Estimates for ideal, clean interfaces

compound & functional & remark & result \\
\hline
CdP2(110) covered by YPt3(111) & ML-estimated r2SCAN+rVV10 & this method failed a lab check: work of separation & work of separation (WoS) 1.89 J/m² \\
Cmmm Ta5B6(111) on Pm-3m MgPd(110) & ML-estimated r2SCAN+rVV10 & - & work of separation (WoS) 2.91 J/m² \\
Bi(0001)/BaF2(110) & ML-estimated r2SCAN+rVV10 & this method failed a lab check: a work of adhesion's change between two substrates & interfacial cleavage energy 0.2 J/m² \\
Pt2Si(101) covered by Y4C5(100) & ML-estimated r2SCAN+rVV10 & - & work of separation (WoS) 2.08 J/m² \\
ZrTe3(10-1) covered by LaRh2(110) & ML-estimated r2SCAN+rVV10 & - & work of separation (WoS) 2.28 J/m² \\
ScS(100) covered by TiRe(110) & ML-estimated r2SCAN+rVV10 & - & work of separation (WoS) 2.54 J/m² \\
CrSi2(10-10) covered by InGaSb2(100) [zincblende (110)] & ML-estimated r2SCAN+rVV10 & - & work of separation (WoS) 1.93 J/m² \\
Fm-3m Ir(111) on R-3m B6O(0001) & ML-estimated r2SCAN+rVV10 & this method failed a lab check: work of separation & work of separation (WoS) 4.56 J/m² \\